| formula | symmetry | system | functional | result |
|---|---|---|---|---|
| Nb2Ni2Si | Cmmm, #65 | - | ML-r2SCAN meta-GGA | E_coh per atom 5.8 eV/atom |
| MnTl4Ga4Ru4Pt3 | R-3m, #166 | - | ML-r2SCAN meta-GGA | V/N 17 Å3/atom |
| Pnma SrCaGe(001) with an I-42d CuAlS2(110) overlayer | - | - | ML-r2SCAN+rVV10 | interface dipole (ID) 2.1 eV |
| Ti3NiAl3Si2 | P-62m, #189 | - | ML-r2SCAN meta-GGA | DOS(E_F) 0.59 per eV per atom |
| Rb3KMg2Sn2 | Pm, #6 | - | ML-r2SCAN meta-GGA | estimated smallest same-k valence-to-conduction gap with SOC 0.5 eV |
| InTeSe2 | P42212 | - | ML-r2SCAN+rVV10 shifted to the HSE06 gap | birefringence Δn at 589 nm 0.6 |
| PtPdBi2 | P-3m1, #164 | - | ML-r2SCAN meta-GGA | −ε_1/ε_2 at 633 nm 0.8 |
| Y2Mg3PtAl2 | P3m1, #156 | - | ML-r2SCAN meta-GGA | Debye temp. 335 K |
| AlB3O6 (aluminum metaborate) | P-6, #174 | Ca at an interstitial site | ML-r2SCAN, against HSE06's band edges | min(E_T − E_V, E_C − E_T) for the deepest defect level 2.8 eV |
| Ba2ZnGe3 | Fmmm, #69 | - | ML-r2SCAN meta-GGA | E_coh per atom 3.4 eV/atom |
| Y3AgGeS7 | I-4m2 | - | ML-r2SCAN meta-GGA | estimated smallest same-k valence-to-conduction gap with SOC 2.2 eV |
| P4/mbm Nb3B2(100) on P63/mmc AuSn(0001) | - | - | ML-r2SCAN+rVV10 | ΔΦ (Nb3B2 relative to AuSn) -0.8 eV |